At the ML-r2SCAN meta-GGA level, the (010) surface of Rb₅DyScSnSbO₁₀ (Pc) (from the bulk band edges) (remark: 4f levels left out) shows a valence band maximum below the vacuum level of 3.64 eV.
According to ML-r2SCAN meta-GGA, the (110) surface of K₂NaScO₃ (Cmme) (from the bulk band edges) has a valence band maximum below the vacuum level of 3.34 eV.
According to ML-r2SCAN meta-GGA, the (010) surface of P₂S₂O₉ (Cc) (from the bulk band edges) has a valence band maximum below the vacuum level of 9.25 eV.
At the ML-HSE06 hybrid DFT level, the (021) surface of La2Ti2SiO9 (C2/m) (from the bulk band edges) shows a valence band maximum below the vacuum level of 7.62 eV.
At the ML-HSE06 hybrid DFT level, the (011) surface of RbAlI₄ (Pnma) (from the bulk band edges) shows a valence band maximum below the vacuum level of 6.66 eV.
At the ML-HSE06 hybrid DFT level, the (110) surface of YBO₂Te (Cmc2₁) (from the bulk band edges) shows a valence band maximum below the vacuum level of 5.14 eV.
At the ML-r2SCAN+rVV10 level, the (001) surface of Ba₉Sr₃Ga₈As₁₆ (C2/c) (from the bulk band edges) shows a valence band maximum below the vacuum level of 3.48 eV.
According to ML-HSE06 hybrid DFT, the (110) surface of full-Heusler Fe₂TiSi (from the bulk band edges) has a valence band maximum below the vacuum level of 4.64 eV.
According to ML-HSE06 hybrid DFT, the (30-1) surface of Ge₇Si₉ (Pm) (from the bulk band edges) has a valence band maximum below the vacuum level of 5.00 eV.
At the ML-HSE06 hybrid DFT level, the (110) surface of Th(CO3)2 (C2/c) (from the bulk band edges) shows a valence band maximum below the vacuum level of 8.64 eV.
According to ML-HSE06 hybrid DFT, the (110) surface of InTi₂O₆ (P-1) (from the bulk band edges) has a valence band maximum below the vacuum level of 7.71 eV.
According to ML-r2SCAN+rVV10, the (130) surface of strontium oxide (Cmce) (from the bulk band edges) has a valence band maximum below the vacuum level of 3.62 eV.
At the ML-r2SCAN meta-GGA level, the (010) surface of Al2Fe3Si5C2 (C2/c) (from the bulk band edges) shows a valence band maximum below the vacuum level of 4.81 eV.
According to ML-r2SCAN meta-GGA, the (100) surface of SmTaO4 (Cmc21) (from the bulk band edges) (remark: 4f levels left out) has a valence band maximum below the vacuum level of 6.26 eV.
At the ML-r2SCAN+U level, the (20-1) surface of AgIn(SO4)2 (C2/m) (from the bulk band edges) shows a valence band maximum below the vacuum level of 7.68 eV.
At the ML-r2SCAN+rVV10 level, the (011) surface of Zn2CdSi3Se6S3 (P-1) (from the bulk band edges) shows a valence band maximum below the vacuum level of 6.42 eV.
According to ML-HSE06 hybrid DFT, the (111) surface of Sr₂CdS₃ (Pnma) (from the bulk band edges) has a valence band maximum below the vacuum level of 5.05 eV.
According to ML-r2SCAN meta-GGA, the (100) surface of Bi₂Zr₅O₁₃ (P2₁/c) (from the bulk band edges) has a valence band maximum below the vacuum level of 5.39 eV.
According to ML-HSE06 hybrid DFT, the (010) surface of Y2NiO4 (Cmce) (from the bulk band edges) has a valence band maximum below the vacuum level of 4.89 eV.
According to ML-HSE06 hybrid DFT, the (20-3) surface of NiLaAl₃O₇ (P2₁) (from the bulk band edges) has a valence band maximum below the vacuum level of 7.21 eV.
According to ML-HSE06 hybrid DFT, the (100) surface of Ba₃Ca₂Te₅ (Pba2) (from the bulk band edges) has a valence band maximum below the vacuum level of 4.76 eV.
At the ML-HSE06 hybrid DFT level, the (001) surface of Ba₅CaSe₆ (C2/m) (from the bulk band edges) shows a valence band maximum below the vacuum level of 4.57 eV.
According to ML-HSE06 hybrid DFT, the (-211) surface of Ca₁₂Zn₅Cd₈O₂₅ (P-1) (from the bulk band edges) has a valence band maximum below the vacuum level of 5.20 eV.
At the ML-HSE06 hybrid DFT level, the (20-1) surface of Sc₂InN₃ (C2/m) (from the bulk band edges) shows a valence band maximum below the vacuum level of 4.58 eV.
At the ML-HSE06 hybrid DFT level, the (10-1) surface of Co2CrV3(PO4)6 (P1) (from the bulk band edges) shows a valence band maximum below the vacuum level of 6.88 eV.
At the ML-HSE06 hybrid DFT level, the (010) surface of CsTlV₂O₆ (C2/c) (from the bulk band edges) shows a valence band maximum below the vacuum level of 6.91 eV.
According to ML-r2SCAN meta-GGA, the (010) surface of Ca₂MgZn₃Cd₃O₉ (P1) (from the bulk band edges) has a valence band maximum below the vacuum level of 5.43 eV.
At the ML-HSE06 hybrid DFT level, the (10-1) surface of lanthanum tantalate (P2/c) (from the bulk band edges) shows a valence band maximum below the vacuum level of 7.77 eV.
At the ML-HSE06 hybrid DFT level, the (110) surface of Nb₂Ni₃S₈ (Pbam) (from the bulk band edges) shows a valence band maximum below the vacuum level of 6.03 eV.
At the ML-HSE06 hybrid DFT level, the (001) surface of CuTa₁₃O₃₃ (C2/m) (from the bulk band edges) shows a valence band maximum below the vacuum level of 7.66 eV.
According to ML-r2SCAN meta-GGA, the (100) surface of sodium orthoantimonate (I-43m) (from the bulk band edges) has a valence band maximum below the vacuum level of 5.45 eV.
According to ML-r2SCAN meta-GGA, the (01-11) surface of BaMg2FeH8 (P-3m1) (from the bulk band edges) has a valence band maximum below the vacuum level of 4.13 eV.